Rough figures, taken from calculations and perturbed at random

According to approximate HSE06, the Lu_Hf-Sr_Hf complex in monoclinic HfO2 (remark: the host may rearrange around Lu_Hf–Sr_Hf(+2); the host may rearrange around Lu_Hf–Sr_Hf(0)) has a depth of the +2/0 level below the CBM of 5.72 eV.
At the approximate HSE06 level, substitutional La on the Al site with the Ca-on-Al substitution as its nearest neighbour in α-Al2O3 in R-3c (remark: the host may rearrange around Ca_Al–La_Al(+1)) shows a transition level below conduction band (+2/+1) of 7.47 eV.
At the approximate HSE06 level, substitutional Sc on the Hf sublattice next to Ta replacing a Hf atom in Hf0.5Zr0.5O2 in hafnia's polar orthorhombic form, with Hf and Zr in alternate (001) planes (remark: some electrons of Sc_Hf–Ta_Hf(-4) may be the host's own; some electrons of Sc_Hf–Ta_Hf(-5) may be the host's own) shows a distance of the -4/-5 level below the conduction band of -0.28 eV.
According to approximate HSE06, the Si-on-C substitution as a nearest neighbour of the N_i defect in 4H-SiC (remark: Si_C–N_i can rearrange into a lower defect) has a E_C − ε(+1/-1) of 0.62 eV.